Properties predicted by machine learning

Compound; Space group; System; Functional; Remark; Result
nickel gold selenide NiAu₂Se₆; P-31m; (10-11) facet; ML-optB86b-vdW; -; surface energy 0.42 J/m²
Ti2NbGe6; C222; -; ML-DFT-PBEsol; -; resistivity at 300 K 18.9 μΩ cm
Mg₂Sc₇C₃N₆; P-31m; -; ML-DFT-PBEsol; -; shear modulus 116 GPa
BaMg₂P₂ (10-11) (P-3m1) contacted by ThGe (100) (Fm-3m); -; -; ML-r2SCAN+rVV10 with HSE06 band edges; this method failed a lab check; electron barrier 0.53 eV
magnesium mercury sulfide Mg₂HgS₃; Cc; temperature: 300 K; ML-r2SCAN+rVV10; -; isotopically pure lattice thermal conductivity 1.85 W/(m K)
Cu₂GeS₃; Cc; H interstitial; an ML model of the study of a defect (r2SCAN, against HSE06's band edges); further charges may be stable; defect's formation energy in mid-gap, under the growth that favours it 1.68 eV
Pm-3m LaMg(110) on I4/mcm CsN3(112); -; -; ML-r2SCAN+rVV10; this method failed a lab check; work of separation 0.61 J/m²
zirconium silver germanide ZrAg₂Ge₂; P-3m1; (0001) facet; ML-DFT (r2SCAN); -; work function 4.23 eV
Y₄Si₂O₇S₃; I4₁/amd; Zn-on-Y substitution; ML-r2SCAN with HSE06 band edges; further charges may be stable; transition level above valence band (0/-1) 0.80 eV
Ir (111)/ML PbI₂; -; -; ML-r2SCAN+rVV10; -; unrelaxed work of separation 0.45 J/m²
Sc-Mg-Hf compound Sc₂MgHf; Pmm2; (010) facet; ML-DFT (r2SCAN); -; work function 3.53 eV
CaHf₁₁Ta₃AlN₁₃; R-3m; (10-11) facet; ML-DFT (r2SCAN); -; work function 3.40 eV